Estimates for ideal, clean interfaces

estimated r2SCAN+rVV10 predicts that I-42d CuInTe2(110) on Pbcn Rh2S3(010) has a work of separation of 1.1 J m⁻².

estimated r2SCAN+rVV10 predicts that the PtIn2 (111)/Po (100) interface has a work of separation of 1 J m⁻².

estimated r2SCAN+rVV10 predicts that the TaB (010)/Sr4As2O (101) interface (remark: this method failed a lab check: work of separation) has a work of separation of 1.6 J m⁻².

estimated r2SCAN+rVV10 gives the ScNi2 (111)/Ni3P (110) interface a work of separation of 3.4 J m⁻².

estimated r2SCAN+rVV10 gives the LaPd3 (111)/NiSb (0001) interface a work of separation of 2.8 J m⁻².

estimated r2SCAN+rVV10 gives Os(0001) on Si3N4(0001) (α-silicon nitride structure) (remark: this method failed its lab check) a work of separation of 2.2 J m⁻².

estimated r2SCAN+rVV10 predicts that Cmcm YSi(010) on Fm-3m VN(100) has a work of separation of 1.9 J m⁻².

estimated r2SCAN+rVV10 gives the DyH2 (110)/FeAl6 (100) interface a work of separation of 1.7 J m⁻².